A fitted model's guesses (not calculations).

At the ML-r2SCAN with HSE06's shift level, amorphous Sn36C22Al22Ge20 oxide (remark: a learned potential made the glass; this method failed a lab check) shows a predicted Tauc gap of 3.50 eV.
According to ML-r2SCAN with HSE06's shift, Hf₀.₈₄Zr₀.₁₆O₁.₈₅₄N₀.₀₉₈ glass (remark: a learned potential made the glass; this method failed a lab check) has a predicted Tauc gap of 4.55 eV.
At the ML-r2SCAN with HSE06's shift level, 25Ta₂O₅–23.3Al₂O₃–18.3Nb₂O₅–33.3HfO₂ glass (mol%) (remark: a learned potential made the glass; this method failed a lab check) shows a predicted Tauc gap of 4.48 eV.
According to ML-r2SCAN with HSE06's shift, Nb₃₄Se₂₀Te₄₆ glass (remark: a learned potential made the glass; this method failed a lab check) has a predicted Tauc gap of 1.39 eV.